We used a machine-learned model to estimate what the named method would give for every value below; these are not calculations or measurements. Some random noise has been added.

Density functional theory with surrogate HSE puts the pair binding energy for neutral pair from neutral constituents (> 0 is attractive) for a pair made of a substitutional beryllium impurity and a substitutional niobium impurity in diamond cubic elemental silicon (Fd$\bar{3}$m) at 2.1 eV.
The predicted binding energy (positive if they attract) (between neutral defects) for Li on Ge's site next to P on Ge's site in zinc-blende SiGe (F-43m, an ordered alloy), using surrogate HSE, is 1.51 eV.
Going by surrogate HSE, the binding energy of the complex (neutral pair from neutral constituents, positive means attraction) for a defect pair of a substitutional S impurity and a substitutional Zr impurity in Si should be 1.7 eV.
For the Li_i defect attached to a vacancy decorated with two Al on adjacent substitutional sites in Si (remark: all defects neutral), the surrogate HSE stepwise interstitial binding energy is about 1.1 eV.
The short answer is that the surrogate HSE capture energy (drop in energy on adding one neutral interstitial to the neutral cluster) for a vacancy whose nearest neighbours include two C in α-germanium after capturing an extra Ru atom between lattice sites is 4.1 eV.
Applied to an interstitial Ta atom next to Re on the Si site in zinc-blende Si₀.₅Ge₀.₅ (an ordered alloy), surrogate HSE gives the binding energy (positive if they attract) (between neutral defects) as 2.22 eV.
The surrogate HSE functional places the incremental binding energy (separate cluster and interstitial minus the combined complex, all neutral) for one Al atom in an interstitial position added to a complex of one vacancy and four Ga on adjoining lattice sites in diamond cubic silicon at 3.34 eV.
